Machine-learning estimates, not calculations

## diamond cubic Si, Mg on Si's site next to interstitial Ni
ML-estimated HSE06 results
remark: shallow levels aren't counted
0/-1 charge-state transition energy above the VBM: 0.72 eV

## zinc-blende GaAs, Na in place of one Ga atom beside a Mg atom occupying a Ga site
ML-estimated HSE06 results
remark: shallow levels aren't counted
thermodynamic charge transition level (-1/-2) from the valence band: 0.42 eV

## rhombohedral LaAlO3 (space group R-3c), Hf at a site normally held by La and Ag at a site normally held by Al on neighbouring sites
ML-estimated HSE06 results
remark: shallow levels aren't counted
energy of the +1/0 transition above the valence band top: 0.86 eV

## HfZrO4 (space group Pc), nearest-neighbour pair of B on the Hf sublattice and Sb occupying one Zr site, an ordered alloy
ML-HSE06 results
remark: shallow levels aren't counted
transition level above valence band (-2/-4): 5.35 eV